At the ML-r²SCAN with spin–orbit coupling level, BaSrY<sub>2</sub>S<sub>5</sub> in Pbam shows an energy separation of the spin-split valence bands of 0.0 meV.
At the ML-r²SCAN with spin–orbit coupling level, C20H20S2 in Pm-3n shows an energy separation of the spin-split valence bands of 0.0 meV.
According to ML-r²SCAN with spin–orbit coupling, ScCu<sub>2</sub>Ge<sub>6</sub>BiSe<sub>3</sub>S<sub>10</sub> in C2 has an energy separation of the spin-split valence bands of 5.1 meV.
At the ML-r²SCAN with spin–orbit coupling level, triarsenic acid in P-1 shows an energy separation of the spin-split valence bands of 0.0 meV.
At the ML-r²SCAN with spin–orbit coupling level, RbLuBeF<sub>6</sub> in P2<sub>1</sub>/m shows an energy separation of the spin-split valence bands of 0.0 meV.
According to ML-r²SCAN with spin–orbit coupling, Ti<sub>2</sub>TeS<sub>6</sub> in C2/m has an energy separation of the spin-split valence bands of 0.0 meV.
At the ML-r²SCAN with spin–orbit coupling level, RbAg<sub>2</sub>SbS<sub>4</sub> in I-42m shows an energy separation of the spin-split valence bands of 0.0 meV.
At the ML-r²SCAN with spin–orbit coupling level, CoSBr in Pmmn shows an energy separation of the spin-split valence bands of 0.0 meV.
According to ML-r²SCAN with spin–orbit coupling, ZnAl<sub>2</sub>TeSe<sub>3</sub> in P1 has an energy separation of the spin-split valence bands of 0.3 meV.
At the ML-r²SCAN with spin–orbit coupling level, Tl<sub>5</sub>TaO<sub>5</sub> in Cmc2<sub>1</sub> shows an energy separation of the spin-split valence bands of 4.0 meV.
At the ML-r²SCAN with spin–orbit coupling level, Mg<sub>2</sub>SiS<sub>3</sub> in Cc shows an energy separation of the spin-split valence bands of 0.1 meV.
According to ML-r²SCAN with spin–orbit coupling, Ca<sub>8</sub>Sn<sub>6</sub>HgSbAs<sub>3</sub>P<sub>10</sub> in Cmc2<sub>1</sub> has an energy separation of the spin-split valence bands of 0.4 meV.
According to ML-r²SCAN with spin–orbit coupling, YNaZnF<sub>6</sub> in P-31c has an energy separation of the spin-split valence bands of 0.0 meV.
At the ML-r²SCAN with spin–orbit coupling level, Sr<sub>2</sub>Sc<sub>2</sub>(Ga<sub>2</sub>O<sub>5</sub>)(GaO<sub>3</sub>)<sub>2</sub> in P-1 shows an energy separation of the spin-split valence bands of 0.0 meV.
According to ML-r²SCAN with spin–orbit coupling, PmNb<sub>3</sub>(PO<sub>4</sub>)<sub>6</sub> in R3 has an energy separation of the spin-split valence bands of 0.5 meV.
According to ML-r²SCAN with spin–orbit coupling, CsSnBrCl<sub>2</sub> in I4/mcm has an energy separation of the spin-split valence bands of 0.0 meV.